# Values estimated by a neural network for real and hypothetical materials (not first-principles results)

YNiAg2 in P4/mmm; ML-r2SCAN; ΘCW 85 K